These calculated values have been blurred a little, so none is exact

We ran approximate HSE06 on Ga replacing an As atom paired with substitutional Se on the As sublattice in zinc-blende GaAs and found that its location of ε(0/-1) above the valence band edge is 0.28 eV.

We ran approximate HSE06 on the Zn-on-Al substitution and substitutional La on the Al site side by side in α-Al2O3 in R-3c and found that its binding energy (positive if they attract) (between neutral defects) is 0.51 eV.

We ran approximate HSE06 on the 1NN complex of Zr occupying one Al site with a single C atom replacing N in wurtzite AlN (remark: at or just beyond a band edge in HSE06) and found that its transition level above valence band (-1/-2) is 6.07 eV.

We ran approximate HSE06 on Sr on Hf's site in Hf0.5Zr0.5O2 in hafnia's polar orthorhombic form, with Hf and Zr in alternate (001) planes and found that its transition level above valence band (0/-2) is 0.94 eV.

When Ti substituting for Hf in the first coordination shell of Ca at a site normally held by Hf in monoclinic HfO2 in P21/c is calculated with approximate HSE06 (remark: the host may rearrange around Ca_Hf–Ti_Hf(+1); the host may rearrange around Ca_Hf(0)), the charge-conserving binding energy for Ca_Hf(0) + Ti_Hf(+1) → Ca_Hf–Ti_Hf(+1) is 1.17 eV.

When substitutional N on the O site immediately neighbouring a single Si atom replacing In in bixbyite In2O3 in Ia-3 is calculated with approximate HSE06, the binding energy (positive if they attract) (Fermi level at the conduction band's bottom) is 0.59 eV.

We ran approximate HSE06 on a nearest-neighbor pair of the Si vacancy and a Hf_Si substitution in beta-Si3N4 in P63/m (remark: Hf_Si–v_Si(0) can rearrange into a lower defect; the host may rearrange around Hf_Si–v_Si(0); the host may rearrange around Hf_Si–v_Si(-1); Hf_Si–v_Si can rearrange into a lower defect) and found that its position of the 0/-1 level above the VBM is 1.38 eV.

We ran approximate r2SCAN on Cl interstitial with charge +1 in In0.5Ga0.5As, with In and Ga in alternate (001) planes (the real alloy is mostly random) and found that its migration enthalpy (within the (0 0 1) plane) is 1.38 eV.